Output of a DFT surrogate

* Ga$_{0.375}$In$_{0.625}$P/Hg$_{0.125}$Zn$_{0.4375}$Cd$_{0.0625}$Mg$_{0.375}$Se interface (substrate: Zn$_{0.625}$Cd$_{0.375}$Se(001)): ML-HSE06 + spin-orbit coupling (remark: this method failed a lab check) conduction band offset of Hg$_{0.125}$Zn$_{0.4375}$Cd$_{0.0625}$Mg$_{0.375}$Se with respect to In$_{0.625}$Ga$_{0.375}$P -0.02 eV
* Hg$_{0.125}$Zn$_{0.5625}$Cd$_{0.3125}$Se$_{0.4375}$Te$_{0.5625}$/AlSb$_{0.625}$As$_{0.375}$ interface (substrate: InP(001)): ML-HSE06 + spin-orbit coupling (remark: this method failed a lab check) conduction band offset of AlAs$_{0.375}$Sb$_{0.625}$ with respect to Hg$_{0.125}$Zn$_{0.5625}$Cd$_{0.3125}$Se$_{0.4375}$Te$_{0.5625}$ 0.53 eV
* In$_{0.1875}$Al$_{0.1875}$Ga$_{0.625}$As$_{0.5}$Sb$_{0.5}$/Mg$_{0.3125}$Hg$_{0.6875}$S interface (substrate: InP(001)): ML-HSE06 + spin-orbit coupling (remark: this method failed a lab check) conduction band offset of Hg$_{0.6875}$Mg$_{0.3125}$S with respect to In$_{0.1875}$Al$_{0.1875}$Ga$_{0.625}$As$_{0.5}$Sb$_{0.5}$ -0.84 eV
* AlAs/In$_{0.5}$Ga$_{0.5}$As$_{0.9375}$P$_{0.0625}$ interface (substrate: InAs$_{0.5}$P$_{0.5}$(001)): ML-HSE06 + spin-orbit coupling (remark: this method failed a lab check) conduction band offset of In$_{0.5}$Ga$_{0.5}$As$_{0.9375}$P$_{0.0625}$ with respect to AlAs -0.62 eV
* Al$_{0.5}$Ga$_{0.5}$As$_{0.625}$Sb$_{0.375}$/GaSb$_{0.375}$As$_{0.625}$ interface (substrate: GaAs$_{0.625}$Sb$_{0.375}$(110)): ML-HSE06 + spin-orbit coupling (remark: this method failed a lab check) conduction band offset of GaAs$_{0.625}$Sb$_{0.375}$ with respect to Al$_{0.5}$Ga$_{0.5}$As$_{0.625}$Sb$_{0.375}$ -0.45 eV
* GaAs0.625P0.375/InP on In0.1875Al0.8125As(001): ML-HSE06 + spin-orbit coupling (remark: this method failed a lab check) conduction band offset of InP with respect to GaAs$_{0.625}$P$_{0.375}$ -0.24 eV
* GaAs0.0625Sb0.9375/Zn0.875Mg0.125Te on In0.875Al0.125As(001): ML-HSE06 + spin-orbit coupling (remark: this method failed a lab check) conduction band offset of Zn$_{0.875}$Mg$_{0.125}$Te with respect to GaAs$_{0.0625}$Sb$_{0.9375}$ 0.61 eV
* InAs$_{0.625}$P$_{0.1875}$Sb$_{0.1875}$/Ga$_{0.5}$Al$_{0.5}$As interface (substrate: Ge(110)): ML-HSE06 + spin-orbit coupling (remark: this method failed a lab check) conduction band offset of Al$_{0.5}$Ga$_{0.5}$As with respect to InAs$_{0.625}$P$_{0.1875}$Sb$_{0.1875}$ 0.93 eV
* Cd$_{0.875}$Zn$_{0.125}$Se/ZnSe interface (substrate: In$_{0.0625}$Ga$_{0.9375}$P(001)): ML-HSE06 + spin-orbit coupling (remark: this method failed a lab check) conduction band offset of ZnSe with respect to Zn$_{0.125}$Cd$_{0.875}$Se 0.85 eV
* Ge/Ga$_{0.25}$Al$_{0.75}$As interface (substrate: Zn$_{0.6875}$Cd$_{0.3125}$Se(001)): ML-HSE06 + spin-orbit coupling (remark: this method failed a lab check) conduction band offset of Al$_{0.75}$Ga$_{0.25}$As with respect to Ge 0.33 eV
* Al$_{0.5625}$Ga$_{0.4375}$As$_{0.3125}$P$_{0.6875}$/AlAs interface (substrate: GaAs(110)): ML-HSE06 + spin-orbit coupling (remark: this method failed a lab check) conduction band offset of AlAs with respect to Al$_{0.5625}$Ga$_{0.4375}$As$_{0.3125}$P$_{0.6875}$ -0.03 eV
* Cd$_{0.4375}$Zn$_{0.5625}$Se/Mg$_{0.6875}$Cd$_{0.3125}$Se interface (substrate: Zn$_{0.375}$Cd$_{0.625}$Se(001)): ML-HSE06 + spin-orbit coupling (remark: this method failed a lab check) conduction band offset of Cd$_{0.3125}$Mg$_{0.6875}$Se with respect to Zn$_{0.5625}$Cd$_{0.4375}$Se 0.44 eV